# A fitted model's guesses for materials that may not exist (not simulated directly)

With ML-r2SCAN+rVV10, we obtain for Bi5Cu4S10 in C2/m a shear modulus of 22.9 GPa.
Calculations on vacancy-mediated silver self-diffusion in AgZn2(BO3)F2 in C2 (ion charge: 1, path: the easiest) with ML-r2SCAN on a learned potential's paths yield a migration barrier of 0.44 eV.